These calculated values have been blurred a little, so none is exact

[approximate HSE06] alpha-Al2O3, Ge_Al–Zr_Al complex: E(2+/0) - E_VBM = 4.79 eV
[approximate HSE06] wurtzite GaN, C_Ga–Sc_Ga complex: E_bind (neutral defects, positive if bound) = 0.11 eV
[approximate HSE06] HfO2 [Pca21], F_O–Ti_Hf complex: E_bind (neutral defects, positive if bound) = 2.62 eV
[approximate HSE06] c-In2O3, C_O–Hf_In complex (remark: C_O–Hf_In(+7) may not be converged; C_O(+6) may not be converged): E_bind ((C_O–Hf_In)^••••••• from C_O^•••••• + Hf_In^•, positive if bound) = -2.1 eV
[approximate HSE06] 4H-SiC [P63mc], S_C–O_i complex: E_bind ((S_C–O_i)^× from S_C^•• + O_i′′, positive if bound) = 2.02 eV
[approximate HSE06] ordered Hf0.5Zr0.5O2 [Pc], F_O–H_i complex, ordered alloy phase: E_bind (EF = Ev + Eg/2, positive if bound) = 0.1 eV
[approximate HSE06] rutile SnO2 [P42/mnm], In_Sn–Nb_Sn complex: E(+/0) - E_VBM = 0.11 eV
[approximate HSE06] zinc-blende ZnS, Na_Zn–Na_Zn complex: E(0/2-) - E_VBM = 1.2 eV
[approximate HSE06] monoclinic ZrO2, Ga_Zr–Mg_Zr complex (remark: the host may rearrange around Ga_Zr–Mg_Zr(0); the host may rearrange around Ga_Zr(+2); the host may rearrange around Mg_Zr(+2)): E_bind (Fermi level at the host's own trapped hole's level, positive if bound) = -0.2 eV
[approximate HSE06] Ge-I, P_Ge–V_Ge complex: E_bind (neutral defects, positive if bound) = 0.92 eV
[approximate HSE06] c-Si, Ge_Si–H_i complex: E(+/-) - E_VBM = 0.87 eV
[approximate HSE06] tetragonal SrTiO3, interstitial bromine diffusion, 1+ charge state (remark: The lowest form's or the saddle's largest moves, in the smaller cell and then in HSE06, add up to over 0.8 Å, so HSE06's value is less sure): 3D migration barrier = 1.44 eV